# Learned estimates of DFT results for real and hypothetical materials (not simulated directly)

ML-r2SCAN+U run on MgTiCo3O8 (space group R-3m) finished: vibrational energy at 0 K = 80 meV/atom
ML-r2SCAN+U run on NiVO3 (space group P-1) finished: vibrational energy at 0 K = 71.4 meV/atom
ML-DFT-r2SCAN run on Ag2InBS4 (space group I-4) finished: vibrational energy at 0 K = 44.1 meV/atom
ML-r2SCAN+rVV10 run on In2SnF6 (space group Fmmm) finished: vibrational energy at 0 K = 38.7 meV/atom
ML-DFT-r2SCAN run on SrCaSn2O6 (space group Pmc21) finished: vibrational energy at 0 K = 60.4 meV/atom
ML-r2SCAN+rVV10 run on Nb4CdCoI24 (space group Pc) finished: vibrational energy at 0 K = 17.3 meV/atom
ML-r2SCAN+rVV10 run on Zn13Ag4Sn2Te6PbS14 (space group R3m) finished: vibrational energy at 0 K = 30.3 meV/atom
ML-DFT-r2SCAN run on CuCaV2O7 (space group C2) finished: vibrational energy at 0 K = 71.1 meV/atom